Values estimated by a neural network for possibly hypothetical materials (not calculations):

When MgSO4 (No. 12) is calculated with ML-r²SCAN, the electronic permittivity is 2.41.

When AgMgInTe3 (Cm) is calculated with ML-r²SCAN, the electronic permittivity by r2SCAN is 7.53.